Output of a DFT surrogate for known or invented materials

compound; symmetry; system; theory; result
ordered GaSe0.25S0.75; R3m; -; ML-DFT-r2SCAN; ε∞ (r2SCAN) 6.20
Zr24GeO47; C2; T/K = 300; ML-DFT-r2SCAN; lattice thermal conductivity κl in the absence of isotopic disorder 3.4 W/m-K
Ca2AlNbO6; R3; neutral oxygen-site vacancy (VO), O-rich; ML-DFT (LDA); defect formation energy 6.60 eV
Y2Al3Ge; Pmm2; (110) surface; an ML model of the study of adsorption in HSE06+D4 (starting from r²SCAN+rVV10's structures); ΔE_S* (HSE06+D4) -2.63 eV